Machine-learning estimates, not calculations

beta-gallium oxide [C2/m, monoclinic], complex of the O self-interstitial and substitutional W on the Ga site (O_i–W_Ga) / surrogate HSE06 hybrid DFT / association energy (positive = bound) for Fermi energy at mid-gap 1.14 eV
HfO2 [Pca21], S on O's site next to interstitial H / ML-HSE06 hybrid DFT / association energy (positive = bound) for Fermi energy at mid-gap 0.3 eV
3C-silicon carbide, complex of substitutional Ge on the Si site and substitutional Ba on the C site (GeSi–BaC) / ML-estimated HSE06 hybrid DFT / association energy (positive = bound) for Ba_C[+] + Ge_Si[0] → (Ba_C–Ge_Si)[+] 0.33 eV
boron nitride (BN) [F-43m, cubic], complex of interstitial Fe and substitutional Ta on the B site (Fe_i–Ta_B) / ML-predicted HSE06 hybrid DFT / association energy (positive = bound) for Fermi energy at the valence band edge -2.05 eV
wurtzite gallium nitride [P63mc, hexagonal], complex of substitutional Se on the N site and substitutional Li on the Ga site (SeN–LiGa) / ML-predicted HSE06 hybrid DFT / association energy (positive = bound) for Li_Ga[-] + Se_N[+] → (Li_Ga–Se_N)[0] 1.43 eV